Estimates for ideal, clean interfaces

crystal, functional, W_sep [J m⁻²]
Te(10-10)/Pb2ZrTiO6(110) [perovskite (100)] junction, surrogate r2SCAN+rVV10, 0.42